Note: every value here is a machine-learned estimate of the named method's result; none was calculated or measured. Some random noise has been added.

When a substitutional Ge atom at the Zn/Si(110) interface (remark: an idealized interface) is treated with ML-predicted r²SCAN, the bulk-to-interface segregation energy is about 0.0 eV.
The bulk-to-interface segregation energy that ML-predicted r²SCAN assigns to substitutional Ga on the Si site in the interfacial region of BeAu/Si(001) (remark: an idealized interface) is about -0.9 eV.
Using ML-predicted r²SCAN, we find that the segregation energy (energy change on moving the dopant from inside the semiconductor to its most stable interface site) for the NiGe/SiGe(110) heterointerface hosting an extra Ru atom between lattice sites (remark: an idealized interface) is -2.0 eV.
Result for a substitutional Te atom at the interface between ScRu and Si(001) (remark: an idealized interface), ML-predicted r²SCAN level, segregation energy per dopant atom: -1.16 eV.
Note on the Bi/Si(111) interface with an extra Mn atom between lattice sites (remark: an idealized interface): interfacial dopant segregation energy with ML-predicted r²SCAN is about -1.0 eV.
The ML-predicted r²SCAN result for the segregation energy (minimum dopant energy over interface sites minus its energy within the semiconductor) of interstitial Li at the junction of Re and Si(111) (remark: an idealized interface) is -0.1 eV.
For a substitutional Be atom at the Si(001) face beneath a layer of NbC (remark: an idealized interface), ML-predicted r²SCAN gives the segregation energy (energy change on moving the dopant from inside the semiconductor to its most stable interface site) as -2.2 eV.
The interfacial segregation energy obtained with ML-predicted r²SCAN for one Cr atom in an interstitial position at the Cu/Si(001) interface (remark: an idealized interface) is -1.0 eV.
Going by ML-predicted r²SCAN, the segregation energy (energy change on moving the dopant from inside the semiconductor to its most stable interface site) for substitutional Be where NbN meets Si(001) (remark: an idealized interface) should be -1.5 eV.
Note on the Nb interstitial at the Hf5Ge3/Si(111) interface (remark: an idealized interface): dopant segregation energy with ML-predicted r²SCAN is -3.3 eV.
Question: For a substitutional Be atom at the NbIr3/Ge(001) interface (remark: an idealized interface), what is the interfacial segregation energy (energy at the preferred interface site, taking the semiconductor interior as zero) in ML-predicted r²SCAN? Answer: -1.0 eV.
The ML-predicted r²SCAN result for the best-site segregation energy (interface minus semiconductor interior) of an interface between ScNi and Si(001) containing substitutional As (remark: an idealized interface) is -1.5 eV.
With ML-predicted r²SCAN, the segregation energy (best interface site versus semiconductor bulk, negative values favour pile-up) for one N atom in place of a host Si atom located at the SiGe(001)/a-Ti0.8B0.2O1.63N0.18 boundary (remark: an idealized interface; a learned potential made the glass) is -1.7 eV.
Applied to the Ga_Si substitutional defect placed at the ZrSi-on-Si(110) interface (remark: an idealized interface), ML-predicted r²SCAN gives the best-site segregation energy as -0.93 eV.
